formula  space group  system  theory  remark  result
trigonal CaHfAu2Zn2  P-3m1  -  ML-r²SCAN  -  energy width ΔE of the hyperbolic window 0.000 eV
triclinic IrMoO5  P1  -  ML-r2SCAN+rVV10  -  energy of the lowest non-ferromagnetic order relative to the ferromagnetic state -5 meV per magnetic atom
trigonal Ta3ZnPt12Rh  P-3m1  -  ML-r²SCAN  -  interband part of Im ε(ω) at a photon energy of 2 eV 31.5
Ba2ZnGeTe4Ir2  Pm  -  ML-r²SCAN  -  Debye temperature from the first moment of the phonon density of states 213 K
tetragonal Y2CoNi  I4_1md  -  ML-r²SCAN  -  interband part of Im ε(ω) at a photon energy of 1 eV 34.1
tetragonal ScPt4Zn3  I4/mmm  -  ML-r²SCAN  -  lowest plasmon excitation energy 13.9 eV
cubic Sr2PdZrO6  Fm-3m  300 K  ML-r²SCAN  -  percent of heat-carrying phonon scattering due to four-phonon processes 20.2
orthorhombic ordered Al0.5Ga0.5Si4As5  Pmn2_1  -  ML-r²SCAN  -  F_vib including zero-point energy at 600 K -112 meV/atom
tetragonal Y2Ni4ZnO3  P-4m2  -  ML-r²SCAN  -  solar absorptance of an opaque sample 48.2 %
tetragonal Ca8PrZnMoRh2N  P4/nmm  -  ML-r²SCAN  -  interband part of Im ε(ω) at a photon energy of 3 eV 7.05
Al3BO6  R-3  C on O's site, in the growth that favours it most  ML-r2SCAN with HSE06 band edges  further charges may be stable  E_form at the VBM (q = 0) 5.25 eV
monoclinic Cu3Ga7  C2/m  -  ML-r²SCAN  -  interband part of Im ε(ω) at a photon energy of 3 eV 10.9